ML-r²SCAN with hybrid band edges gives the a-Zr0.7Si0.3O2/monolayer tungsten diselenide heterojunction (remark: a learned potential made the glass; this method failed a lab check) an E_c(Zr0.7Si0.3O2) - E_c(WSe2) of 1.18 eV.